Machine-learning estimates, not calculations

Formula, Theory, Remark, Interface separation energy [J/m^2]
hexagonal ScTe(10-10)/cubic GaAs(111)B, surrogate r2SCAN+rVV10, this method failed a lab check: work of separation, 0.78
cubic HfRu(110)/tetragonal WSi2(110), surrogate r2SCAN+rVV10, -, 4.36
trigonal MgBe2N2(0001)/trigonal BaZnO2(0001), surrogate r2SCAN+rVV10, -, 0.76
orthorhombic ScSi(010)/tetragonal CuAu(110), surrogate r2SCAN+rVV10, -, 2.49
cubic YZn(110)/orthorhombic Rh2S3(100), surrogate r2SCAN+rVV10, this method failed a lab check: work of separation, 2.87
orthorhombic CaTi2O4(010)/rhombohedral CuRhO2(10-14), surrogate r2SCAN+rVV10, this method failed a lab check: work of separation, 3.24
R3m NiS(10-11) on Pmn21 Te2SO7(010), surrogate r2SCAN+rVV10, this method failed a lab check: work of separation, 0.26
hexagonal AuSn(10-10)/CrB-type TaB(010), surrogate r2SCAN+rVV10, -, 3.25